Surrogate-model predictions

4H-SiC, interstitial Cl atom adjacent to Mg incorporated on the Si sublattice (Cl(i)–Mg(Si)) by ML-HSE06 (remark: shallow levels aren't counted) -> transition level above valence band (0/-1) 0.88 eV
theta-Al2O3, Zn incorporated on the Al sublattice adjacent to S incorporated on the O sublattice (Zn(Al)–S(O)) by surrogate HSE06 (remark: shallow levels aren't counted) -> transition level above valence band (+3/+1) 0.98 eV
β-Ga2O3 [No. 12], interstitial C atom adjacent to W incorporated on the Ga sublattice (C(i)–W(Ga)) by ML-HSE06 (remark: shallow levels aren't counted) -> transition level below conduction band (+3/+2) 2.18 eV
monoclinic HfO2 [No. 14], interstitial Li atom adjacent to Y incorporated on the Hf sublattice (Li(i)–Y(Hf)) by estimated HSE06 (remark: shallow levels aren't counted) -> transition level above valence band (-1/-2) 5.6 eV